Formula, Symmetry, Case, Theory, Hydrogen adsorption energy calculated with the r²SCAN functional [eV]
RhAu3Sb2 (rhodium gold antimonide), No. 10, (100) facet, ML-r2SCAN, 0.04